Predictions of a model fitted to DFT.

[ML-DFT (r2SCAN)] Rb2PoTe3O12 in P321: elastic shear modulus = 42.5 GPa
[ML-DFT (r2SCAN)] KHoP4O12 in C2/c: elastic shear modulus = 32.1 GPa
[ML-DFT (r2SCAN)] Ac₂ZrN₂S₂ in I4/mmm: elastic shear modulus = 65 GPa
[ML-DFT (PBEsol)] In16As15N in I-43m: elastic shear modulus = 25.4 GPa
[ML-DFT (r2SCAN)] samarium rhodium silicide Sm₂RhSi₃ in P6/mmm: elastic shear modulus = 69 GPa
[ML-DFT (r2SCAN)] cesium metagermanate (Cs₂GeO₃) in C2/m: elastic shear modulus = 11.9 GPa
[ML-DFT (r2SCAN)] intermetallic Mg₆Ag₂Al in I4̄3m: elastic shear modulus = 24.9 GPa
[ML-DFT (r2SCAN)] LaAlAu4Zn2 in R-3m: elastic shear modulus = 28.1 GPa